Note: every value here is a machine-learned estimate of the named method's result; none was calculated or measured. Some random noise has been added.

Applied to P substituting for Si at the interface between NiGe and Si(001) (remark: an idealized interface), ML-estimated DFT (r2SCAN) gives the segregation energy as -0.8 eV.
The entry for the PdSn3/Si(110) heterointerface hosting substitutional Mg on the Si site (remark: an idealized interface) records the ML-estimated DFT (r2SCAN) segregation energy per atom (most stable interface position minus a position inside the semiconductor) as -3.3 eV.
We consider a substitutional In atom at the buried interface of Cu (fcc)-covered Si(111) (remark: an idealized interface), for which the ML-estimated DFT (r2SCAN) minimum segregation energy (interface minus semiconductor interior, at the most favourable site) is about -1.0 eV.
Modelling an interstitial vanadium atom at the interface between Ni2Ga3 and Si(001) (remark: an idealized interface) with ML-estimated DFT (r2SCAN), one finds that the interfacial segregation energy is -1.6 eV.
Next is one Se atom in place of a host Si atom at an interface site in the Mo/Si(001) stack (remark: an idealized interface), where ML-estimated DFT (r2SCAN) puts the segregation energy at about -1.7 eV.
Property: segregation energy (energy change on moving the dopant from inside the semiconductor to its most stable interface site); system: the Hf interstitial placed at the Cu3Se2-on-Si(110) interface (remark: an idealized interface); ML-estimated DFT (r2SCAN) value: about -4.0 eV.
With the ML-estimated DFT (r2SCAN) functional, the segregation energy (final minus initial energy as the dopant leaves the semiconductor interior for the best interface site) for the Sr/Si(001) heterointerface hosting Mg on the Si sublattice (remark: an idealized interface) works out to -2.5 eV.
Note on the Hf interstitial at an interface site in the YGe (CrB type)/Ge(001) stack (remark: an idealized interface): dopant segregation energy (best interface site relative to the semiconductor interior, negative if the interface is preferred) with ML-estimated DFT (r2SCAN) is -2.20 eV.
Estimated interface segregation energy for a single Na interstitial at the SiGe(110) face beneath a layer of IrSi (MnP type) (remark: an idealized interface) (ML-estimated DFT (r2SCAN)): about -1.9 eV.
